According to ML-HSE06, the (001) surface of Lu6Te14At6Pb3 (P2/m) (from the bulk band edges) has an ionization energy of 5.51 eV.

At the ML-r2SCAN level, a (112)-oriented defect-spinel Al2S3 surface (from the bulk band edges) shows an ionization energy of 6.45 eV.